Learned estimates of DFT results for real and hypothetical materials

GaSbPdPt7Rh5 [P4mm, tetragonal]; ML-DFT-r2SCAN; volume-specific absorption cross-section σ_abs/V of a small sphere in H₂O (700–1350 nm): 2.77 μm²/μm³
Al2Au3Sr [Cmcm, orthorhombic]; ML-DFT-r2SCAN; volume-specific absorption cross-section σ_abs/V of a small sphere in H₂O (700–1350 nm): 5.97 μm²/μm³
Bi2RhY [P4/nmm, tetragonal]; ML-r2SCAN+rVV10; volume-specific absorption cross-section σ_abs/V of a small sphere in H₂O (700–1350 nm): 4.71 μm²/μm³
CuAg6Mg2 [P42/mnm, tetragonal]; ML-DFT-r2SCAN; volume-specific absorption cross-section σ_abs/V of a small sphere in H₂O (700–1350 nm): 0.809 μm²/μm³